Predictions of a model fitted to DFT for real and hypothetical materials (not first-principles results).

crystal & symmetry & system & theory & phonon thermal conductivity of the isotopically pure crystal [W/mK] \\
\hline
trigonal LaAlPuO$_{6}$ & P$\bar{3}$1c & for T = 300 K & ML-DFT (r2SCAN) & 4.4 \\